Within ML-r²SCAN, Au₉Pt₃Hg₁₈Al₁₀Be₂ (#99) is found to have a plasma frequency of 5.23 eV.
the (001) CdS₂H₂ surface (#2) (from the bulk band edges) was studied in ML-r²SCAN, where its ionization potential equals 5.96 eV.
Within ML-r²SCAN, a neutral O vacancy (V(O)) in C₂₂H₃₈O₆ (#1) (in the oxygen-rich limit) is found to have a defect formation energy of 2.69 eV.
Within ML-r²SCAN, Hf₃Zr/a-Al₂O₃ (remark: a learned potential made the glass; this method failed a lab check) is found to have an effective work function of 3.67 eV.
Within ML-r²SCAN, Ga₃CuSc₄ (#123) is found to have an energy of formation of -0.56 eV per atom.
a-As₄₀Se₄₉S₁₁ was studied in ML-r²SCAN (remark: a learned potential made the glass), where its static dielectric constant equals 10.9.
Within ML-HSE06 on a learned potential's paths, interstitial Cl (Clᵢ) diffusion in Y₃Si₂O₈Cl (#15) (ion charge: -1, path: the easiest) is found to have a migration barrier of 0.25 eV.
the LuPd(100)/MoO₃(100) interface was studied in ML-r2SCAN+rVV10 with HSE06 band edges (remark: this method failed a lab check), where its electron barrier equals 0.10 eV.
Within ML-r2SCAN with HSE06 band edges, Ti on the Hf site (Ti(Hf)) in ordered Ti₀.₁₂₅Hf₀.₈₇₅O₂ (#71) (growth conditions giving the lowest defect formation energy) (remark: further charges may be stable) is found to have a formation energy with Fermi level in mid gap of 0.42 eV.
Within ML-HSE06+SOC, the interface of CdSe₀.₀₆₂₅S₀.₉₃₇₅ with GaAs, pseudomorphic on Al₀.₃₇₅Ga₀.₆₂₅As(001) (remark: this method failed a lab check) is found to have a hole barrier from the first layer into the second of -1.26 eV.
Within ML-r2SCAN+U, MgVGaO₆ (#102) is found to have a hole mass of 1.98 m_e.
Within ML-r²SCAN, IrCoFe₃MnTa₆ (#164) is found to have an energy of formation of -0.18 eV per atom.